Estimates for ideal, clean interfaces

cubic Al(100)/cubic Ca(110) interface | ML-estimated r²SCAN+rVV10 | work per unit area to separate the interface into two free surfaces: 1.4 J m-2
P63/mmc Ta4AlC3(0001) on Fm-3m Th(110) | ML-estimated r²SCAN+rVV10 | work per unit area to separate the interface into two free surfaces: 3.2 J m-2
hexagonal SrPd5(0001)/trigonal Ta2N(11-2-1) interface | ML-estimated r²SCAN+rVV10 | work per unit area to separate the interface into two free surfaces: 4.2 J m-2
cubic Ta(100)/orthorhombic Ag2GeO3(001) interface | ML-estimated r²SCAN+rVV10 (remark: this method failed a lab check: work of separation) | work per unit area to separate the interface into two free surfaces: 3.4 J m-2